# A fitted model's guesses (not calculations)

Formula; Space group; Method; Ionization potential (IP) [eV]
Ca2CoWO6(11-23) surface; R3; ML-r2SCAN+U; 5.50